* Ca3IrO6 (space group R-3), (01-12) slab: ML-RPBE adsorption energy of H by RPBE -1.2 eV
* InSb2Mo3 (space group P-3m1), (0001) slab: ML-RPBE adsorption energy of H by RPBE 0.2 eV